Estimates, from a fitted model

Columns: ML-estimated band gap [eV]; ML-estimated static dielectric constant
P2$_1$/c AlTeC$_3$SNCl$_5$, 3.17 4.78
Ta$_{0.94}$Bi$_{0.06}$AgSe$_2$O$_7$, 3.43 26.1
Sr$_5$Na$_2$W$_3$O$_{15}$, 3.74 18.6
LaGdV$_2$O$_8$, 3.48 12.4
BaLi$_2$MoSe$_4$, 1.36 12.6
ZnSc$_2$S$_{3.25}$O$_{0.75}$, 2.30 14.2
InTe0.95Se0.05ClO3, 3.88 11.4
CuPSe$_{1.5}$S$_{1.5}$, 1.92 8.9
BaMgSiSe$_4$, 3.28 9.8
NaIn(PS$_3$)$_4$, 2.81 7.9
Ca2C(NBr)2, 5.08 7.1
Ba3Ta0.25Nb0.75Fe3Ge2O14, 2.70 14.9
Ca0.4Cd0.6O, 3.25 16.1
In$_{0.1}$Ga$_{0.9}$P, 2.24 11.3
Pr$_{0.77}$Cs$_3$Sb$_{1.23}$Cl$_9$, 3.21 10.9
CsEuI1.97Br1.03, 2.67 6.7